Surrogate-model predictions

ML-estimated r²SCAN+rVV10 run on I4/mmm Y2BiO2(101) on R-3c AlF3(11-20) (remark: this method failed a lab check: work of separation) finished: work of separation = 0.87 J/m²
ML-estimated r²SCAN+rVV10 run on Fm-3m CrN(100) on P63/mmc BaNiO3(10-10) finished: work of separation = 0.83 J/m²
ML-estimated r²SCAN+rVV10 run on R3c BiAlO3(11-20) on R-3c LaAlO3(11-20) finished: work of separation = 3.66 J/m²
ML-estimated r²SCAN+rVV10 run on hexagonal CuS(0001)/rhombohedral TiNb₃O₆(101̄1) interface (remark: this method failed a lab check: work of separation) finished: work of separation = 0.94 J/m²
ML-estimated r²SCAN+rVV10 run on trigonal HfS₂(0001)/trigonal SiO₂(101̄0) interface finished: work of separation = 0.85 J/m²
ML-estimated r²SCAN+rVV10 run on Ta(110) on NiSi2(111) (fluorite structure) (remark: this method has passed no lab check, and failed one on pairs that react) finished: work of separation = 3.84 J/m²
ML-estimated r²SCAN+rVV10 run on cubic FeCo(110)/ε-Ni₃N(0001) interface finished: work of separation = 4.56 J/m²
ML-estimated r²SCAN+rVV10 run on NbC(110)–Sr(111) interface (remark: this method has passed no lab check, and failed one on pairs that react) finished: work of separation = 2.45 J/m²
ML-estimated r²SCAN+rVV10 run on Fm-3m ErSb(100) on Fd-3m ZnRh2O4(100) (remark: this method failed a lab check: work of separation) finished: work of separation = 3.16 J/m²
ML-estimated r²SCAN+rVV10 run on hexagonal Hf₅Al₃N(101̄0)/C49 ZrSi₂(021) interface finished: work of separation = 3.08 J/m²
ML-estimated r²SCAN+rVV10 run on Pm-3m CuAu3(100) on Pnma ZrPtGe(101) finished: work of separation = 3.02 J/m²
ML-estimated r²SCAN+rVV10 run on P63/mmc Ti2GaN(0001) on Fm-3m SrCl2(111) (remark: this method failed a lab check: work of separation) finished: work of separation = 0.73 J/m²
ML-estimated r²SCAN+rVV10 run on C2/m Ni3Sn4(001) on Pm-3m AuZn(111) finished: work of separation = 1.96 J/m²
ML-estimated r²SCAN+rVV10 run on cubic NiAl(110)/cubic HfRu(111) interface finished: work of separation = 4.12 J/m²
ML-estimated r²SCAN+rVV10 run on cubic ScPd₃(110)/tetragonal CuInSe₂(110) interface (remark: this method failed a lab check: work of separation) finished: work of separation = 2.28 J/m²
ML-estimated r²SCAN+rVV10 run on monoclinic HfTe₃(001)/orthorhombic Sr₃GeO(100) interface (remark: this method failed a lab check: work of separation) finished: work of separation = 1.16 J/m²
ML-estimated r²SCAN+rVV10 run on BaF₂(111)–La(111) interface (remark: this method failed a lab check: a work of adhesion's change between two substrates) finished: work of separation = 0.7 J/m²
ML-estimated r²SCAN+rVV10 run on tetragonal TaAs(101)/cubic PbS(100) interface (remark: this method failed a lab check: work of separation) finished: work of separation = 1.11 J/m²
ML-estimated r²SCAN+rVV10 run on B1 NaH(100)/monoclinic ZrS₃(001) interface finished: work of separation = 0.32 J/m²
ML-estimated r²SCAN+rVV10 run on hexagonal Pm(0001)/cubic PbSe(100) interface (remark: this method failed a lab check: work of separation) finished: work of separation = 1.91 J/m²
ML-estimated r²SCAN+rVV10 run on P42/nmc Nb4O5(201) on P2/c ZnWO4(110) (remark: this method failed a lab check: work of separation) finished: work of separation = 1.79 J/m²
ML-estimated r²SCAN+rVV10 run on P6/mmm YCu5(10-10) on Cmcm ScGe2(010) finished: work of separation = 2.96 J/m²
ML-estimated r²SCAN+rVV10 run on rhombohedral NiS(022̄1)/orthorhombic AuSn₄(010) interface finished: work of separation = 0.87 J/m²
ML-estimated r²SCAN+rVV10 run on orthorhombic Rb₂Se₃(010)/cubic Cu₃NbS₄(110) interface finished: work of separation = 0.68 J/m²
ML-estimated r²SCAN+rVV10 run on orthorhombic Cu₂CdGeS₄(010)/cubic ZnS(111)A interface finished: work of separation = 0.54 J/m²
ML-estimated r²SCAN+rVV10 run on hexagonal Cr₂AlC(0001)/α-Ti₃AlC₂(0001) interface finished: work of separation = 5.24 J/m²
ML-estimated r²SCAN+rVV10 run on cubic Rb₂PtCl₆(111)/trigonal SnSe₂(0001) interface finished: work of separation = 0.23 J/m²
ML-estimated r²SCAN+rVV10 run on cubic Ca(110)/orthorhombic perovskite SrNbO₃(010) interface finished: work of separation = 1.8 J/m²
ML-estimated r²SCAN+rVV10 run on orthorhombic Ag₂SO₄(001)/palmierite-type Ba₃V₂O₈(0001) interface finished: work of separation = 0.63 J/m²
ML-estimated r²SCAN+rVV10 run on pyrite-type PdSb₂(110)/body-centered cubic W(100) interface finished: work of separation = 3.86 J/m²
ML-estimated r²SCAN+rVV10 run on cubic SrPd₂(111)/cubic SrTl(100) interface finished: work of separation = 1.82 J/m²
ML-estimated r²SCAN+rVV10 run on hexagonal Sm(0001)/orthorhombic Hf₃AlN(021) interface finished: work of separation = 2.88 J/m²